Approximate values from a learned model for possibly hypothetical materials.

When melt-quenched amorphous zinc-antimony-phosphorus (82 at.% Zn, 10 at.% Sb and 8 at.% P) is calculated with ML-r2SCAN with HSE06's shift (remark: a learned potential made the glass; this method failed a lab check), the estimated optical band gap (Tauc) is 1.46 eV.

When amorphous Mg59Co35Si6 oxide is calculated with ML-r2SCAN with HSE06's shift (remark: a learned potential made the glass; this method failed a lab check), the estimated optical band gap (Tauc) is 3.92 eV.

We ran ML-r2SCAN with HSE06's shift on glassy La₂₃.₆Sc₁₁.₂Al₅.₂O₆₀ (remark: a learned potential made the glass; this method failed a lab check) and found that its estimated optical band gap (Tauc) is 5.25 eV.

When amorphous Ga16Mo14Ge12S58 is calculated with ML-r2SCAN with HSE06's shift (remark: a learned potential made the glass; this method failed a lab check), the estimated optical band gap (Tauc) is 1.95 eV.

We ran ML-r2SCAN with HSE06's shift on glassy silver-antimony-tellurium-sulfur (13 at.% Ag, 27 at.% Sb, 16 at.% Te and 44 at.% S) (remark: a learned potential made the glass; this method failed a lab check) and found that its estimated optical band gap (Tauc) is 1.09 eV.

When glassy Hf₂₅.₂Zr₅.₇Sr₄.₆O₆₀.₆N₃.₉ is calculated with ML-r2SCAN with HSE06's shift (remark: a learned potential made the glass; this method failed a lab check), the estimated optical band gap (Tauc) is 4.52 eV.

We ran ML-r2SCAN with HSE06's shift on amorphous Ge26Ag6Se39Sb29 (remark: a learned potential made the glass; this method failed a lab check) and found that its estimated optical band gap (Tauc) is 0.58 eV.

When glassy antimony-boron-tellurium-selenium (20 at.% Sb, 36 at.% B, 40 at.% Te and 4 at.% Se) is calculated with ML-r2SCAN with HSE06's shift (remark: a learned potential made the glass; this method failed a lab check), the estimated optical band gap (Tauc) is 0.99 eV.

When glassy aluminum-silicon-tellurium (17 at.% Al, 34 at.% Si and 49 at.% Te) is calculated with ML-r2SCAN with HSE06's shift (remark: a learned potential made the glass; this method failed a lab check), the estimated optical band gap (Tauc) is 1.33 eV.

When glassy Zr₂₂.₃Si₇.₃Ti₃.₇O₆₆.₇ is calculated with ML-r2SCAN with HSE06's shift (remark: a learned potential made the glass; this method failed a lab check), the estimated optical band gap (Tauc) is 4.59 eV.

We ran ML-r2SCAN with HSE06's shift on glassy germanium-antimony-tellurium (15 at.% Ge, 39 at.% Sb and 46 at.% Te) (remark: a learned potential made the glass; this method failed a lab check) and found that its estimated optical band gap (Tauc) is 0.44 eV.

When amorphous Ge32As68 is calculated with ML-r2SCAN with HSE06's shift (remark: a learned potential made the glass; this method failed a lab check), the estimated optical band gap (Tauc) is 0.72 eV.

When amorphous La65Lu35 oxide is calculated with ML-r2SCAN with HSE06's shift (remark: a learned potential made the glass; this method failed a lab check), the estimated optical band gap (Tauc) is 4.91 eV.

When glassy indium-sulfur (14 at.% In and 86 at.% S) is calculated with ML-r2SCAN with HSE06's shift (remark: a learned potential made the glass; this method failed a lab check), the estimated optical band gap (Tauc) is 2.00 eV.

We ran ML-r2SCAN with HSE06's shift on amorphous As22Sb24Sr24Te30 (remark: a learned potential made the glass; this method failed a lab check) and found that its estimated optical band gap (Tauc) is 1.02 eV.

When amorphous Ge34Ga9Te57 is calculated with ML-r2SCAN with HSE06's shift (remark: a learned potential made the glass; this method failed a lab check), the estimated optical band gap (Tauc) is 0.48 eV.

We ran ML-r2SCAN with HSE06's shift on glassy Si₂₆Ti₇.₃O₆₆.₇ (remark: a learned potential made the glass; this method failed a lab check) and found that its estimated optical band gap (Tauc) is 4.97 eV.

When glassy Hf₂₇.₆Si₆.₅O₆₁.₃N₄.₆ is calculated with ML-r2SCAN with HSE06's shift (remark: a learned potential made the glass; this method failed a lab check), the estimated optical band gap (Tauc) is 4.79 eV.

We ran ML-r2SCAN with HSE06's shift on glassy lanthanum-germanium-antimony-selenium (20 at.% La, 12 at.% Ge, 23 at.% Sb and 45 at.% Se) (remark: a learned potential made the glass; this method failed a lab check) and found that its estimated optical band gap (Tauc) is 1.25 eV.

We ran ML-r2SCAN with HSE06's shift on glassy Si₂₇.₃Ta₅.₂O₆₇.₅ (remark: a learned potential made the glass; this method failed a lab check) and found that its estimated optical band gap (Tauc) is 5.69 eV.

When glassy Al₁₉.₁Si₁₃.₁Y₅.₂O₆₂.₆ is calculated with ML-r2SCAN with HSE06's shift (remark: a learned potential made the glass; this method failed a lab check), the estimated optical band gap (Tauc) is 6.30 eV.

When glassy chromium-selenium (43 at.% Cr and 57 at.% Se) is calculated with ML-r2SCAN with HSE06's shift (remark: a learned potential made the glass; this method failed a lab check), the estimated optical band gap (Tauc) is 1.84 eV.

We ran ML-r2SCAN with HSE06's shift on amorphous Ga16Se84 (remark: a learned potential made the glass; this method failed a lab check) and found that its estimated optical band gap (Tauc) is 1.33 eV.

When amorphous Fe78Al22 oxide is calculated with ML-r2SCAN with HSE06's shift (remark: a learned potential made the glass; this method failed a lab check), the estimated optical band gap (Tauc) is 3.88 eV.